| Compound | Method | Remark | Estimated band gap energy by the Tauc method [eV] |
|---|---|---|---|
| a-(Ta2O5)0.548(HfO2)0.413(Y2O3)0.04 | ML-r2SCAN with HSE06's shift | a learned potential made the glass; this method failed a lab check | 4.76 |
| amorphous Al68Hf21Sr11 oxide | ML-r2SCAN with HSE06's shift | a learned potential made the glass; this method failed a lab check | 5.84 |
| glassy Al₀.₇₄Si₀.₁₉Y₀.₀₇O₁.₅₉ | ML-r2SCAN with HSE06's shift | a learned potential made the glass; this method failed a lab check | 6.01 |
| a-As5Sb27Se68 (at.%) | ML-r2SCAN with HSE06's shift | a learned potential made the glass; this method failed a lab check | 1.26 |